Machine-learning estimates, not calculations

rubidium azide (001) on lead sulfide (100) | ML-predicted r2SCAN+rVV10 | separation work 0.33 J m⁻²
Au(001) on N-ended Ta2N(11−21) (ε-Fe2N structure) | ML-predicted r2SCAN+rVV10 (remark: this method has passed no lab check, and failed one on pairs that react) | ideal work of separation (W$_{sep}$) 1.74 J m⁻²
titanium diselenide (0001) on Sr$_3$P$_4$(100) | ML-predicted r2SCAN+rVV10 (remark: this method failed a lab check: work of separation) | separation work 0.81 J m⁻²
Ga(010) on Ti-ended Ti3SiC2(0001) (312 MAX structure) | ML-predicted r2SCAN+rVV10 (remark: this method has passed no lab check, and failed one on pairs that react) | ideal work of separation (W$_{sep}$) 3.68 J m⁻²
P6/mmm TiB2(10-11) on Im-3m Ir3Ge7(100) | ML-predicted r2SCAN+rVV10 | separation work 2.66 J m⁻²
Pt(111) on MoO2(−101) (tugarinovite structure) | ML-predicted r2SCAN+rVV10 (remark: this method has passed no lab check, and failed one on pairs that react) | ideal work of separation (W$_{sep}$) 1.12 J m⁻²
bismuth(0001) on tantalum monoboride (010) | ML-predicted r2SCAN+rVV10 | separation work 1.88 J m⁻²
I41/amd Mo2N(100) on P4/mmm Sr2Nb5O9(001) | ML-predicted r2SCAN+rVV10 | separation work 2.73 J m⁻²